Machine-learning estimates, not calculations

tetragonal PaAs2(001)/cubic TiC(100); ML-predicted r²SCAN+rVV10; ideal work of separation: 1.45 J m⁻²
hexagonal CuS(0001)/cubic Nb3Pt(111); ML-predicted r²SCAN+rVV10; ideal work of separation: 4.1 J m⁻²
cubic SnTe(100)/α-ThSiO4(110); ML-predicted r²SCAN+rVV10; ideal work of separation: 0.56 J m⁻²
tetragonal Sr3SiO5(110)/hexagonal Na3Sb(10-10); ML-predicted r²SCAN+rVV10; ideal work of separation: 1.31 J m⁻²
cubic SrPd2(111)/CsCl-type PrCd(111); ML-predicted r²SCAN+rVV10; ideal work of separation: 2.56 J m⁻²
Fm-3m Ag(110) on R-3m NaLuS2(10-14); ML-predicted r²SCAN+rVV10 (remark: this method failed a lab check: work of separation); ideal work of separation: 0.93 J m⁻²
hexagonal Zn(0001)/B2 HoRh(111); ML-predicted r²SCAN+rVV10; ideal work of separation: 2.77 J m⁻²
Ni(111)/BaSO4(100) (baryte type) interface; ML-predicted r²SCAN+rVV10 (remark: this method failed a lab check: a work of adhesion's change between two substrates); ideal work of separation: 0.64 J m⁻²
Na(110)/HfSi2(101) (C49 type) interface; ML-predicted r²SCAN+rVV10 (remark: this method has passed no lab check, and failed one on pairs that react); ideal work of separation: 1.12 J m⁻²
cubic FeCo(110)/orthorhombic CoGe2(201); ML-predicted r²SCAN+rVV10; ideal work of separation: 3.71 J m⁻²
cubic Nb3Sn(110)/pyrochlore Gd2Sn2O7(110); ML-predicted r²SCAN+rVV10 (remark: this method failed a lab check: work of separation); ideal work of separation: 2.78 J m⁻²
pyrochlore Bi2Ir2O7(100)/orthorhombic Nb2B3(010); ML-predicted r²SCAN+rVV10; ideal work of separation: 4.11 J m⁻²
cubic LaRu2(100)/tetragonal Cr5B3(101); ML-predicted r²SCAN+rVV10; ideal work of separation: 4.76 J m⁻²
tetragonal ZrSiS(001)/monoclinic ScTaO4(010); ML-predicted r²SCAN+rVV10 (remark: this method failed a lab check: work of separation); ideal work of separation: 1.09 J m⁻²
cubic CsH(110)/cubic ErAuSn(110); ML-predicted r²SCAN+rVV10; ideal work of separation: 1.17 J m⁻²
Im-3m Nb(100) on P4/mmm MnPd(001); ML-predicted r²SCAN+rVV10; ideal work of separation: 4.06 J m⁻²
Ag(001) on ZrO2(210) (polar orthorhombic hafnia structure); ML-predicted r²SCAN+rVV10 (remark: this method failed a lab check: a work of adhesion's change between two substrates); ideal work of separation: 0.85 J m⁻²
hexagonal Ta2AlC(0001)/body-centered tetragonal In(101); ML-predicted r²SCAN+rVV10; ideal work of separation: 3.28 J m⁻²
fluorite CaF2(111)/monoclinic Sc2Si2O7(010); ML-predicted r²SCAN+rVV10; ideal work of separation: 1.1 J m⁻²
orthorhombic BaPd(111)/cubic Pd3Sn(100); ML-predicted r²SCAN+rVV10; ideal work of separation: 2.4 J m⁻²
orthorhombic ZrSi(010)/trigonal Ti2O(10-10); ML-predicted r²SCAN+rVV10; ideal work of separation: 3.87 J m⁻²
hexagonal PtSn(10-10)/tetragonal NbP(001); ML-predicted r²SCAN+rVV10; ideal work of separation: 2.91 J m⁻²
delafossite PtCoO2(0001)/orthorhombic TiGe2(111); ML-predicted r²SCAN+rVV10; ideal work of separation: 4.65 J m⁻²
tetragonal Sr2TiO4(110)/hexagonal LiO(0001); ML-predicted r²SCAN+rVV10; ideal work of separation: 0.93 J m⁻²